Task: estimate the ML-r2SCAN result for Ca2Zr4Ge3O2 [I4/mmm].
Answer: volume 19.1 Å³/atom

Q: What does ML-r2SCAN give for monoclinic SiNbVO6 [#8]?
A: The lead of parallel spins over the best other order is -7 meV per magnetic atom.

Task: estimate the ML-r2SCAN result for tetragonal La2Cu3Ga4Ge [#115].
Answer: interband ε2 (1.25 eV) 23.0

Q: What does ML-r2SCAN give for tetragonal La5MnSe4 [#139]?
A: The universal anisotropy index is 1.51.